Crystal, Space group, Theory, Hole mass [m_e]
Mg2CrV3Se8, R-3m, ML-r²SCAN, 2.56